Surrogate-model predictions

[ML-HSE06] wurtzite AlN, Sn on Al's site next to Ta on Al's site (remark: shallow levels aren't counted): E_C − ε(0/-1) = 0.83 eV
[ML-predicted HSE06] diamond (C), complex of germanium at a carbon site and an extra, interstitial nickel atom: energy released by the reaction Ge_C(0) + Ni_i(-1) → Ge_C–Ni_i(-1) = 0.63 eV
[estimated HSE] hexagonal lanthanum oxide, Fe interstitial paired with the vanadium interstitial (remark: shallow levels aren't counted): trap level E_t − E_v (2−/3−) = 5.22 eV
[surrogate r2SCAN] ZnS in F-43m, Si_int with charge +2, zinc-blende: migration barrier = 0.9 eV
[ML-estimated HSE06] θ-Al2O3, complex of substitutional S on the O sublattice and a W_Al substitution: binding energy (attraction positive) for S_O(0) + W_Al(-2) → S_O–W_Al(-2) = 1.01 eV
[ML-predicted HSE06] alpha-quartz SiO2 in P3221, Al substituting for Si adjacent to the Y-on-Si substitution: binding energy (Fermi level at the valence band's top) = 1.26 eV
[ML-estimated HSE06] monoclinic Ga2O3, As on O's site next to Ti on Ga's site (remark: shallow levels aren't counted): CBM-referenced depth of ε(+6/+4) = 3.35 eV
[ML-predicted HSE06] diamond-cubic Ge, In substituting for Ge next to a Ni atom at an interstitial site: binding energy of the pair in charge state 0 = 0.39 eV